ML-r2SCAN+U gives Ca8Y2Zn7Cu2PtO22 (P-42m) a shear modulus of 58 GPa.
ML-r2SCAN with HSE06 band edges predicts that Ti3Ga on Si(111), with segregated Se (remark: this method failed a lab check) has an electron barrier of 0.34 eV.
ML-r2SCAN meta-GGA predicts that a NdRu2ZnC(112) slab (Cmcm, orthorhombic) has an adsorption energy of H by r2SCAN of -0.98 eV.
ML-r2SCAN+rVV10 predicts that RuAl(110) deposited on RhSi(001) (remark: this method failed a lab check) has a work of separation of 3.69 J/m².
ML-r2SCAN+rVV10 predicts that amorphous Al85N15 oxynitride with 91% N (remark: a learned potential made the glass) has a density of 3.32 g/cm³.
ML-r2SCAN meta-GGA gives a neutral Ru vacancy (Vac(Ru)) in NaTaVRu3 (R3, rhombohedral) (Ru-rich) a defect formation energy of 1.58 eV.
ML-r2SCAN meta-GGA predicts that the (11-22) surface of Zr3AsN3 (P63/mcm) has a surface energy of 1.30 J/m².
ML-r2SCAN+rVV10 with HSE06 band edges gives TiAl(101) deposited on YTaO4(−111) an electron barrier of 1.32 eV.
ML-r2SCAN meta-GGA gives a neutral O vacancy (V(O)) in Cu2PtRuO5 (Pm, monoclinic) (O-rich) a defect formation energy of 2.73 eV.
ML-r2SCAN+D4 predicts that SbS (Pbcn, orthorhombic) has a predicted band gap of 0.89 eV.
ML-r2SCAN+U and HSE06 predicts that Ba2CoTeO6 (Fm-3m) has a static permittivity of 15.4.
an ML model of a dielectric-dependent hybrid + spin-orbit coupling gives the junction between PbHfO3 and PbTiO3, pseudomorphic on PrScO3(001) (remark: this method failed a lab check) an electron barrier from the first layer into the second of -0.80 eV.
ML-r2SCAN+rVV10 gives amorphous Ta36Si37La27 oxide (remark: a learned potential made the glass) a density of 5.61 g/cm³.
ML-r2SCAN+rVV10 gives Hf4SeS3 (P-6m2, hexagonal) a shear modulus of 103 GPa.
ML-HSE06 + spin-orbit coupling gives the junction between Al0.0625Ga0.9375As0.5Sb0.5 and GaAs, pseudomorphic on InP(001) (remark: this method failed a lab check) an electron barrier from the first layer into the second of -0.29 eV.
ML-r2SCAN+rVV10 gives Sn0.4Zn0.27W0.21Ta0.12O2 glass (remark: a learned potential made the glass) a Young's modulus of 90 GPa.
ML-r2SCAN meta-GGA predicts that a PbZr4N3(20-23) slab (P6_3/mmc, hexagonal) has a surface energy of 1.62 J/m².
ML-r2SCAN meta-GGA gives a neutral Si vacancy (V(Si)) in Hf3SiC2 (P6_3/mmc, hexagonal) (Si-rich) a defect formation energy of 1.93 eV.
ML-r2SCAN meta-GGA predicts that a PdCu4Si(201) slab (C2/m, monoclinic) has a work function of 4.70 eV.
ML-HSE06 hybrid DFT predicts that Ag8InAl7O16 (R-3m, rhombohedral) has a predicted band gap of 2.61 eV.
ML-r2SCAN+D3 gives amorphous Si17Ga11S58As14 (remark: a learned potential made the glass) a formation energy of -0.47 eV/atom.
ML-r2SCAN+rVV10 predicts that BaNi2Si (P6_3/mmc, hexagonal) has a bulk modulus of 84 GPa.
ML-r2SCAN meta-GGA predicts that a neutral Zn vacancy (V(Zn)) in Sc3Ni2Zn2 (I4mm, tetragonal) (Zn-rich) has a defect formation energy of 1.22 eV.
ML-r2SCAN meta-GGA predicts that Sr3Zn31Ag4Ir15 (R3m, rhombohedral) has a predicted band gap of 0.00 eV.
ML-r2SCAN meta-GGA predicts that the YC2/InGaAs2(001) interface has an interface energy of -0.34 J/m².
ML-r2SCAN+U+rVV10 gives a CuGeO3(001) slab (Pmma, orthorhombic) a surface energy of 0.21 J/m².
ML-r2SCAN+rVV10 with HSE06 band edges gives Fm-3m Cu(100) on R-3m KNdS2(10-14) (remark: this method failed a lab check; 4f levels left out) an electron barrier of 0.60 eV.
ML-r2SCAN meta-GGA gives Mg17ScIn9Pd3Au6 (R-3, rhombohedral) a plasma frequency of 4.21 eV.
an ML model of a dielectric-dependent hybrid + spin-orbit coupling gives the junction between β-(InxGa1−x)2O3 (x = 0.25) and β-Al0.75In0.5Ga0.75O3, pseudomorphic on β-Al0.25Ga1.75O3(001) (remark: this method failed a lab check) a hole barrier from the first layer into the second of 0.02 eV.
ML-r2SCAN with HSE06 band edges gives the ZrMo2/Si(111) interface (remark: this method failed a lab check) an electron barrier of 0.30 eV.
ML-r2SCAN meta-GGA predicts that the (081) surface of CuPt3O4 (Cmmm) has a work function of 5.53 eV.
ML-r2SCAN meta-GGA predicts that Fe3Pd8 (C2/m, monoclinic) has a shear modulus of 62 GPa.